compound & space group & case & method & result \\
\hline
Sc$_{12}$C$_{5}$N & C2/m & - & ML-DFT (r2SCAN) & Young's modulus (Y) 101 GPa \\
BeHgGe$_{2}$P$_{4}$ & P$\bar{1}$ & - & ML-DFT (r2SCAN) & optical refractive index 3.4 \\
Cr7W & Pmmn & - & ML-r2SCAN+rVV10 & crystallographic density D$_{x}$ 8.8 g cm⁻³ \\
NaInPo$_{2}$ & I4/mcm & - & ML-r2SCAN+rVV10 shifted to the HSE06 gap & birefringence (λ = 589 nm) 0.8 \\
Na2Ca3PaSe6 & C2/m & - & ML-r2SCAN+rVV10 shifted to the HSE06 gap & birefringence in the long-wavelength limit 0.04 \\
AgBS2 & C2/m & - & ML-r2SCAN+rVV10 & V/N 20 Å³ per atom \\
Ag2Al5 & C2/m & - & ML-DFT (r2SCAN) & R(650 nm) 80 % \\
C$_{10}$H$_{20}$N$_{4}$O$_{3}$ & P$\bar{1}$ & - & ML-r2SCAN+rVV10 & C44 9 GPa \\
C$_{10}$H$_{8}$N$_{4}$I$_{4}$ & P$\bar{1}$ & neutral vacant N site ($\mathrm{Va_{N}}$), N-rich & ML-r2SCAN+rVV10 & change in net magnetisation 1.1 μB \\
LaRhBi2 & R-3m & - & ML-DFT (r2SCAN) & D(E$_{F}$) 0.44 per eV per atom \\
CaMnB$_{2}$O$_{5}$ & P2$_{1}$/c & - & ML-r2SCAN+U & largest atom-resolved magnetic moment 4 μB \\
C$_{22}$H$_{24}$N$_{2}$O$_{6}$Se & P1 & - & ML-r2SCAN+rVV10 & predicted V(dE_g/dV) 0.8 eV \\